Rough figures, taken from calculations and perturbed at random.

For the upper bound on the migration barrier in the (0 1 0) plane for diffusion of interstitial arsenic in monoclinic ordered Hf$_{0.5}$Zr$_{0.5}$O$_2$ (#7, ordered ferroelectric, 5+ charge state), the approximate r²SCAN value is about 3.05 eV.
Entry for diffusion of interstitial boron in monoclinic ordered Hf$_{0.5}$Zr$_{0.5}$O$_2$ (#7, ordered ferroelectric, 3+ charge state): approximate r²SCAN upper bound on the migration barrier in the (0 1 0) plane = about 1.4 eV.
The table lists the approximate r²SCAN upper limit on E$_{mig}$ for 3D diffusion for diffusion of interstitial sodium in hexagonal AlN (#186, wurtzite, 1+ charge state) (remark: r2SCAN's barrier changed by +0.40 eV from the smaller supercell to the larger, so it may not be converged in the cell's size) as 2.80 eV.
At the approximate r²SCAN level, the upper limit on E$_{mig}$ for 3D diffusion for diffusion of titanium-site gold via titanium vacancies in orthorhombic TiSi$_2$ (#70, C54) is 4.3 eV.
We consider diffusion of germanium-site tantalum via germanium vacancies in tetragonal GeO$_2$ (#136, rutile, 3- charge state), for which the approximate r²SCAN upper limit on E$_{mig}$ for 3D diffusion is 4.6 eV.
System: diffusion of interstitial calcium in trigonal La$_2$O$_3$ (#164, hexagonal, 2+ charge state); functional: approximate r²SCAN; upper limit on E$_{mig}$ for 3D diffusion: about 2.95 eV.
Here the upper limit on E$_{mig}$ for 3D diffusion for diffusion of interstitial hydrogen in hexagonal AlN (#186, wurtzite, 1- charge state) is given by approximate r²SCAN as 2.51 eV.
The predicted upper limit on E$_{mig}$ for 3D diffusion for diffusion of interstitial germanium in monoclinic Ga$_2$O$_3$ (#12, β-phase, 4+ charge state) (remark: In r2SCAN a form with the displaced host atom further from the guest, or the host further rearranged, lies up to 0.1 eV below the lowest compact form), using approximate r²SCAN, is about 2.62 eV.
When Pd migration by the interstitial mechanism in LiTaO3 (R3c, rhombohedral, charge 0) (remark: In r2SCAN a form with the displaced host atom further from the guest, or the host further rearranged, lies up to 0.4 eV below the lowest compact form) is treated with approximate r²SCAN, the upper limit on E$_{mig}$ for 3D diffusion is 1.10 eV.
Approximate r²SCAN puts the upper bound on the migration barrier in the (0 1 0) plane for diffusion of interstitial platinum in monoclinic ordered Hf$_{0.5}$Zr$_{0.5}$O$_2$ (#7, ordered ferroelectric, neutral charge state) at 0.88 eV.
Method: approximate r²SCAN; property: upper limit on E$_{mig}$ for 3D diffusion; structure: diffusion of interstitial palladium in monoclinic ordered Hf$_{0.5}$Zr$_{0.5}$O$_2$ (#7, ordered ferroelectric, neutral charge state); value: 2.1 eV.
With approximate r²SCAN, the upper limit on E$_{mig}$ for 3D diffusion for diffusion of interstitial cobalt in trigonal La$_2$O$_3$ (#164, hexagonal, neutral charge state, unpaired electrons: 1) is about 0.59 eV.
When diffusion of interstitial tungsten in monoclinic ordered Hf$_{0.5}$Zr$_{0.5}$O$_2$ (#7, ordered ferroelectric, 2+ charge state) is treated with approximate r²SCAN, the upper limit on E$_{mig}$ for 3D diffusion is about 3.9 eV.
